Estimated by a model fitted to DFT

[ML-estimated r2SCAN+rVV10] NbGa₃ (001)/lithium niobite (0001) (remark: this method failed a lab check: work of separation): separation work = 0.84 J m⁻²